ML estimates for possibly hypothetical materials (not first-principles results):

Task: estimate the ML model of the study of adsorption in HSE06 (starting from r²SCAN's structures) result for a Mg3Be13N11(10-11) slab (P63/mmc, hexagonal).
Answer: HSE06-calculated hydrogen adsorption energy ΔE_H -1.32 eV

Task: estimate the ML-r²SCAN result for a-Se38Ta25Ti37 (remark: a learned potential made the glass).
Answer: total dielectric constant (electronic + ionic) 18.9